compound; symmetry; case; method; result
HgAg7NbMg2S9; P-1, #2; -; ML-r2SCAN+rVV10; lattice contribution to the thermal conductivity at room temperature (directional average, single isotope per element, r2SCAN + BTE) 0.33 W/m-K
Pr2TeS2; P-3m1, #164; -; ML-r2SCAN meta-GGA; lattice contribution to the thermal conductivity at room temperature (directional average, single isotope per element, r2SCAN + BTE) 3.7 W/m-K
Mg3Se2S; Cc, #9; -; ML-r2SCAN meta-GGA; lattice contribution to the thermal conductivity at room temperature (directional average, single isotope per element, r2SCAN + BTE) 13.7 W/m-K
C12H18O5; Pc, #7; at a temperature of 300 K; ML-r2SCAN+rVV10; phonon thermal conductivity of the isotopically pure crystal 1.20 W/m-K